PbTeO3 (P21/m)
functional: ML-r2SCAN shifted to the HSE06 gap
long-wavelength index of refraction: 2.21

Ag2AlBSe4 (I-4)
functional: ML-r2SCAN shifted to the HSE06 gap
long-wavelength index of refraction: 2.61

EuGe(ScO3)2 (R-3)
functional: ML-r2SCAN shifted to the HSE06 gap
long-wavelength index of refraction: 1.96

CsRb2NaZn2F8 (P-1)
functional: ML-r2SCAN shifted to the HSE06 gap
long-wavelength index of refraction: 1.448

MnScInS3 (Cc)
functional: ML-r2SCAN+rVV10 shifted to the HSE06 gap
long-wavelength index of refraction: 2.81

Cs2HgSe (Fm-3m)
functional: ML-r2SCAN shifted to the HSE06 gap with spin–orbit coupling
long-wavelength index of refraction: 2.41

Ba2YNbO6 (Fm-3m)
functional: ML-r2SCAN shifted to the HSE06 gap
long-wavelength index of refraction: 2.05

Sr2AgPbH8 (P-1)
functional: ML-r2SCAN+rVV10 shifted to the HSE06 gap
long-wavelength index of refraction: 2.40

NaCeCsS3 (P21/m)
functional: ML-r2SCAN shifted to the HSE06 gap
long-wavelength index of refraction: 2.18

C12H19BiCl2N2 (P-1)
functional: ML-r2SCAN shifted to the HSE06 gap with spin–orbit coupling
long-wavelength index of refraction: 1.79

Sr2Hf3O8 (C2/m)
functional: ML-r2SCAN shifted to the HSE06 gap
long-wavelength index of refraction: 1.86

Ba2Zn(PO4)2 (C2/m)
functional: ML-r2SCAN shifted to the HSE06 gap
long-wavelength index of refraction: 1.64

Co3(AsO4)4 (P21/c)
functional: ML-r2SCAN+U shifted to the HSE06 gap
long-wavelength index of refraction: 2.31

MgSeO4·2H2O (I-43d)
functional: ML-r2SCAN shifted to the HSE06 gap
long-wavelength index of refraction: 1.579

Lu2RuO5 (P21/c)
functional: ML-r2SCAN shifted to the HSE06 gap
long-wavelength index of refraction: 2.40

Ni2Mn3O8 (Pmn21)
functional: ML-r2SCAN shifted to the HSE06 gap
long-wavelength index of refraction: 2.47